Ru [P63/mmc], dilute Cu solute by ML-r2SCAN → solution energy referenced to the solute's elemental chemical potential 0.9 eV
ZrNi2B2 [I4/mmm] by ML-r2SCAN → shear modulus μ 151 GPa
ScPtIn₅(110) [P4/mmm] by ML-r2SCAN+rVV10 → work function φ 4.2 eV
Sb (0001)/ML MoSSe (S side down) by ML-r2SCAN+rVV10 → unrelaxed work of separation W_sep 0.3 J m-2